SbN (P2/m) by ML-r2SCAN+rVV10 -> G 13.2 GPa
amorphous TiO2–Nb2O5–La2O3–Al2O3 (80.2 mol% TiO2, 9 mol% Nb2O5, 6 mol% La2O3, 4.8 mol% Al2O3) by ML-r2SCAN with HSE06's shift (remark: a learned potential made the glass; this method failed a lab check) -> predicted Tauc gap 4.13 eV